Formula & Method & Remark & Unrelaxed W_sep [J m-2] \\
\hline
HfO2 with a V3Ba metal gate, with 4.5 O/nm² at the interface & ML-DFT-r2SCAN & a learned potential made the glass & 2.57 \\
HfO2 with a crystalline NiAuN2 metal gate & ML-DFT-r2SCAN & a learned potential made the glass & 1.49 \\
ZrO2 with a crystalline Tc3Ta metal gate & ML-DFT-r2SCAN & a learned potential made the glass & 3.01 \\
Al2O3 with a Zn3Rh metal gate & ML-DFT-r2SCAN & a learned potential made the glass & 0.95 \\
SiO2 with a V3Zr metal gate & ML-DFT-r2SCAN & a learned potential made the glass & 2.73 \\
ZrO2 with a FeZr metal gate & ML-DFT-r2SCAN & a learned potential made the glass & 3.70 \\
Zn3Zr on amorphous SiO2 & ML-DFT-r2SCAN & a learned potential made the glass & 0.49 \\
Al2O3 with a crystalline MoWC2 metal gate & ML-DFT-r2SCAN & a learned potential made the glass & 0.96 \\
HfO2 with a crystalline TiYC2 metal gate & ML-DFT-r2SCAN & a learned potential made the glass & 3.53 \\
crystalline Sc3Hf on amorphous HfO2 & ML-DFT-r2SCAN & a learned potential made the glass & 4.42 \\
Al2O3 with a ZrCd metal gate, with 4.5 O/nm² at the interface & ML-DFT-r2SCAN & a learned potential made the glass & 2.69 \\
ZrO2 with a crystalline Al3Hf metal gate & ML-DFT-r2SCAN & a learned potential made the glass & 2.47 \\
Al2O3 with a FeRu metal gate & ML-DFT-r2SCAN & a learned potential made the glass & 1.60 \\
HfO2 with a Lu3In metal gate, with 2 O/nm² at the interface & ML-DFT-r2SCAN & a learned potential made the glass & 4.06 \\
HfO2 with a crystalline Pt3Nb metal gate & ML-DFT-r2SCAN & a learned potential made the glass & 3.00 \\
AlSc on amorphous Al2O3 with 2 O/nm² between them & ML-DFT-r2SCAN & a learned potential made the glass & 2.89 \\
HfO2 with a crystalline PtZrN2 metal gate, with 2 O/nm² at the interface & ML-DFT-r2SCAN & a learned potential made the glass & 3.42 \\
HfO2 with a largely disordered Ru3Pb metal gate, with 4.5 O/nm² at the interface & ML-DFT-r2SCAN & a learned potential made the glass & 2.23 \\
Al2O3 with a crystalline WZr metal gate & ML-DFT-r2SCAN & a learned potential made the glass & 3.75 \\
HfO2 with a CdSi3 metal gate & ML-DFT-r2SCAN & a learned potential made the glass & 1.57 \\
HfO2 with a crystalline NbPd metal gate, with 7 O/nm² at the interface & ML-DFT-r2SCAN & a learned potential made the glass & 3.21 \\
Al2O3 with a crystalline Au3Cu metal gate, with 4.5 O/nm² at the interface & ML-DFT-r2SCAN & a learned potential made the glass & 2.08 \\
ZrO2 with a CoPd metal gate & ML-DFT-r2SCAN & a learned potential made the glass & 1.35 \\
Al2O3 with a crystalline Ti3Mg metal gate & ML-DFT-r2SCAN & a learned potential made the glass & 3.72 \\
HfO2 with a Mg3Bi metal gate & ML-DFT-r2SCAN & a learned potential made the glass & 1.79 \\
crystalline V3ZrN4 on amorphous ZrO2 & ML-DFT-r2SCAN & a learned potential made the glass & 2.11 \\
Al2O3 with a BaGa metal gate, with 4.5 O/nm² at the interface & ML-DFT-r2SCAN & a learned potential made the glass & 2.18 \\
Al2O3 with a Sc3Zr metal gate & ML-DFT-r2SCAN & a learned potential made the glass & 4.43 \\
ZrO2 with an Y3Cu metal gate & ML-DFT-r2SCAN & a learned potential made the glass & 4.54 \\
HfSiO4 with a crystalline Ga3Mo metal gate, with 4.5 O/nm² at the interface & ML-DFT-r2SCAN & a learned potential made the glass & 1.29 \\
ZrO2 with a crystalline NbTiC2 metal gate, with 2 O/nm² at the interface & ML-DFT-r2SCAN & a learned potential made the glass & 3.76 \\
Pd3Ta on amorphous HfO2 & ML-DFT-r2SCAN & a learned potential made the glass & 1.64 \\